Machine-learning estimates, not calculations

A nearest-neighbor pair of a N_i interstitial and an extra, interstitial hydrogen atom in SiGe, ordered as zinc blende (the real alloy is random) was studied in ML-estimated HSE06, where its binding energy (positive if they attract) (H_i(+1) + N_i(-1) → H_i–N_i(0)) equals 1.97 eV.